Predictions of a model fitted to DFT for real and hypothetical materials (not simulated directly)

amorphous P14Ge4Se82 was studied in ML-r2SCAN with HSE06's shift (remark: a learned potential made the glass; this method failed a lab check), where its estimated optical band gap Eg from the Tauc plot equals 1.53 eV.

BeZn₃Al₄Sb₄Te₄ in P-4m2, tetragonal was studied in ML-r2SCAN+rVV10, where its modulus of rigidity equals 29.6 GPa.

Within ML-r2SCAN, the (101) facet of HfPtAl₅ in P4/mmm, tetragonal is found to have a γ_surf of 1.45 J m⁻².

The (010) surface of In2S3 in C2/m (from the bulk band edges) was studied in ML-r2SCAN, where its IP equals 6.42 eV.

A Gd dopant on a Ni site (Gd_Ni) in NiAu₂O₂F₈ in Pbcn, orthorhombic was studied in ML-r2SCAN with HSE06 band edges (remark: further charges may be stable; 4f levels left out), where its acceptor ionization energy (0/−1) equals 2.62 eV.

CaIr₄Zn in Cmmm, orthorhombic was studied in ML-r2SCAN+rVV10, where its bulk elastic modulus equals 208 GPa.

a-N₀.₃₈Si₀.₃₅H₀.₂₇ (2.098 g/cm3) was studied in ML-r2SCAN+rVV10 (remark: a learned potential made the glass), where its Young's modulus equals 96 GPa.

the interface between Pd₃Ta and a-HfO₂ was studied in ML-r2SCAN (remark: a learned potential made the glass), where its work per unit area to separate the interface without relaxation equals 1.64 J m⁻².

β-Al1.25In0.5Ga0.25O3/β-Al0.75Ga1.25O3 on β-Al0.75In0.5Ga0.75O3(001) was studied in an ML model of a dielectric-dependent hybrid + spin-orbit coupling (remark: this method failed a lab check), where its valence band discontinuity ΔEv (positive if higher in β-Al₁.₂₅In₀.₅Ga₀.₂₅O₃) equals -0.14 eV.

The (001) surface of Sr6Mg23Ga in Cmm2 was studied in ML-r2SCAN, where its γ_surf equals 0.68 J m⁻².

Within ML-r2SCAN+rVV10, MnAl₂Se₃S in P1, triclinic is found to have a hole effective mass of 3.14 m₀.

Within an ML model of a dielectric-dependent hybrid + spin-orbit coupling, the BaSnO₃/GdInO₃ interface grown on SrTiO₃(001) (remark: this method failed a lab check) is found to have a valence band discontinuity ΔEv (positive if higher in BaSnO₃) of -0.88 eV.